Estimates for ideal, clean interfaces

CaMg$_2$As$_2$(0001) (P$\bar{3}$m1)/Sc$_2$S$_3$(001) (Fddd) stack | ML-predicted r2SCAN+rVV10 | work of separation per unit area: 0.8 J/m^2
Au(111) (Fm$\bar{3}$m)/Bi$_2$Se$_3$O$_{10}$(100) (C2/c) stack | ML-predicted r2SCAN+rVV10 (remark: this method failed a lab check: work of separation) | work of separation per unit area: 0.4 J/m^2
Fe$_2$B(101) (I4/mcm)/AlInN$_2$(110) (Pmc2$_1$) [wurtzite (10-10)] stack | ML-predicted r2SCAN+rVV10 (remark: this method failed a lab check: work of separation) | work of separation per unit area: 1.9 J/m^2
W$_5$Si$_3$(101) (I4/mcm)/MoTe$_2$(001) (P2$_1$/m) stack | ML-predicted r2SCAN+rVV10 | work of separation per unit area: 1.4 J/m^2
ScB$_2$(11$\bar{2}$0) (P6/mmm)/CaHCl(001) (P4/nmm) stack | ML-predicted r2SCAN+rVV10 (remark: this method failed a lab check: work of separation) | work of separation per unit area: 0.4 J/m^2
Y$_2$BiO$_2$(103) (I4/mmm)/LaAsTe(001) (Pnma) stack | ML-predicted r2SCAN+rVV10 (remark: this method failed a lab check: work of separation) | work of separation per unit area: 0.9 J/m^2
Pm-3m ScPt3(100) on I-4 Zr3Te(110) | ML-predicted r2SCAN+rVV10 | work of separation per unit area: 5.3 J/m^2
MoO$_2$(10$\bar{1}$) (P2$_1$/c)/Pd(100) (Fm$\bar{3}$m) stack | ML-predicted r2SCAN+rVV10 | work of separation per unit area: 1.7 J/m^2